All values below are estimates from a machine-learned model of what the named method would give, not calculations or measurements. Some random noise has been added.

With the ML-estimated r2SCAN functional, the dopant segregation energy for an interstitial Sc atom placed at the PdGe-on-Si(001) interface (remark: an idealized interface) works out to -2.3 eV.
Applied to Hf at an interstitial site at the Si(001) face beneath a layer of TaGe2 (remark: an idealized interface), ML-estimated r2SCAN gives the best-site segregation energy as about -3.3 eV.
What does ML-estimated r2SCAN give for the interfacial dopant segregation energy of the Al_Si substitutional defect at the interface between Hf5Ge3 and Si(111) (remark: an idealized interface)? about -1.2 eV.
Question: For interstitial Li and Mg substituting for Ge on neighbouring sites in SiGe, ordered as zinc blende (the real alloy is random), what is the pair binding strength (energy by which the neutral pair lies below its separate neutral constituents) in ML-estimated HSE06? Answer: 1.68 eV.
Method: ML-estimated r2SCAN; property: segregation energy (final minus initial energy as the dopant leaves the semiconductor interior for the best interface site); structure: P occupying one Si site located at the Si(001)/amorphous Lu0.8Ti0.2O1.6 boundary (remark: an idealized interface; a learned potential made the glass); value: about -0.6 eV.
Method: ML-estimated r2SCAN; property: best-site segregation energy; structure: the S_i defect at the plane of contact between amorphous Y0.6B0.4O1.5 and Si(001) (remark: an idealized interface; a learned potential made the glass); value: -2.8 eV.
Going by ML-estimated r2SCAN, the impurity-modified work of separation for the Sn(100)/Li2O(111) (antifluorite structure) stack with O at 6.8 atoms per nm² between the layers (remark: not checked against measurements) should be about 0.6 J/m².
